# ML estimates for real and hypothetical materials

Q: What does ML-DFT (r2SCAN) give for MnCo3Ge [Cmcm, No. 63]?
A: The elastic shear modulus is 98 GPa.

Task: estimate the ML-r²SCAN+rVV10 with HSE06 band edges result for I-42d AgAlS2(110) on C2/c BiVO4(010).
Answer: valence band offset of AgAlS2 with respect to BiVO4 1.6 eV

Task: estimate the ML-DFT (r2SCAN) result for Na6Ca4(O2)(SO4)6 [P1, No. 1].
Answer: compression modulus 47 GPa

Q: What does ML-r²SCAN+rVV10 give for non-crystalline C56Si38H6 (2.660 g/cm3) (remark: a learned potential made the glass)?
A: The elastic modulus (E) is 263 GPa.

Q: What does ML-hybrid DFT (HSE06) give for BAlTe3 [P31c, No. 159]?
A: The predicted E_gap is 1.5 eV.

Q: What does ML-r²SCAN+rVV10 with HSE06 band edges give for I-42m Ag2BaGeS4(001) on top of F-43m AlP(100)?
A: The valence band offset of Ag2BaGeS4 with respect to AlP is 0.3 eV.

Q: What does ML-DFT (r2SCAN) give for C10H10Cl2N2O(3-10) surface [P-1, No. 2] (from the bulk band edges)?
A: The ionization potential (IP) is 5.8 eV.

Task: estimate the ML-DFT (r2SCAN) result for Mg8Ag4Cd [I4/mmm, No. 139].
Answer: compression modulus 58 GPa

Task: estimate the ML-r²SCAN+rVV10 with HSE06 band edges result for Pb(001) deposited on matlockite-structured BiOCl(001).
Answer: electron Schottky barrier -0.2 eV

Q: What does ML-DFT (r2SCAN) give for Hf3Ru5B2 [P4/mbm, No. 127]?
A: The Drude plasma energy ħΩ_p is 3.3 eV.

Q: What does ML-r²SCAN+rVV10 on a learned potential's paths give for vacancy-mediated Ga self-diffusion in Sc3Ga4 [R-3m, No. 166] (path: the easiest)?
A: The E_mig is 0.6 eV.

Task: estimate the ML-PBE0 result for BaHfBr6 [R-3, No. 148].
Answer: ε∞ 3.4